Estimated by a model fitted to DFT

tetragonal HfO₂ (101)/Bi₂O₃ (010) interface; estimated r²SCAN+rVV10; work of separation 0.7 J/m²
B₁₃C₂ (011̄2)/Pr₂O₂S (011̄1) interface; estimated r²SCAN+rVV10 (remark: this method failed a lab check: work of separation); work of separation 1.7 J/m²
NbRh₃ (110)/CaS (100) interface; estimated r²SCAN+rVV10 (remark: this method failed a lab check: work of separation); work of separation 1.5 J/m²
VB (010)/YAlO₃ (100) interface; estimated r²SCAN+rVV10 (remark: this method failed a lab check: work of separation); work of separation 2.5 J/m²
Sr₃SnO (100)/Cu (111) interface; estimated r²SCAN+rVV10; work of separation 1.7 J/m²
ThIr₅ (112̄1)/Pt₂Ge₃ (201) interface; estimated r²SCAN+rVV10; work of separation 3.6 J/m²
Ru (101̄0)/cubic GaN (110) interface; estimated r²SCAN+rVV10 (remark: this method failed a lab check: work of separation); work of separation 2.7 J/m²
Cu₃Al (100)/K₂Te (111) interface; estimated r²SCAN+rVV10 (remark: this method failed a lab check: work of separation); work of separation 0.4 J/m²